InxGa1−xAs (x = 0.25)/In0.4375Al0.5625As0.875P0.125 interface (substrate: AlAs(001)) by ML-HSE06 + SOC (remark: this method failed a lab check) → electron barrier from the first layer into the second 0.5 eV
In0.5Ga0.5As/In0.75Al0.25As on InP(001) by ML-HSE06 + SOC (remark: this method failed a lab check) → electron barrier from the first layer into the second 0.2 eV
In0.1875Al0.375Ga0.4375N/In0.3125Al0.4375Ga0.25N on GaN(0001) by ML-HSE06 + SOC (remark: this method failed a lab check) → electron barrier from the first layer into the second -0.3 eV
AlxGa1−xP (x = 0.9375)/In0.5Al0.125Ga0.375As0.25P0.75 interface (substrate: Al0.25Ga0.75P(001)) by ML-HSE06 + SOC (remark: this method failed a lab check) → electron barrier from the first layer into the second 0.3 eV